Estimates, from a fitted model

Each compound, then its ML-estimated total thermal conductivity [W/(m K)]
LiGdF₄ 4.30
LiY₀.₈Lu₀.₂F₄ 4.51
Ag₃GaSb₇ 2.59
K₂ZnO₂ (space group P2₁/c, #14) 2.33
Ca₄.₈₇Nd₀.₁₃P₃O₁₂F 2.03
AgBiTeO (space group P4/nmm, #129) 0.61
LiBiSO 1.42
Ta₂SrS₆ 2.07
Dy₂SiW₅O₁₅ 3.26
Ho3NbS7 0.83
Y₀.₉₉Yb₀.₀₁PO₄ 10.1
BaSnS₃ 1.02
LiAgS 1.16
Pb0.9Sn0.1S 1.09
Mn4Cu3NiO12 3.86
LaCuB₅O₁₀ (space group P2₁/c, #14) 4.33